Formula & Space group & Case & Functional & Energy cost of swapping two nearby atoms [eV] \\
\hline
hexagonal BiSc$_7$N$_8$ & P6$_3$mc & Bi–Sc exchange defect, charge: 0 & ML-DFT-r2SCAN & 3.0 \\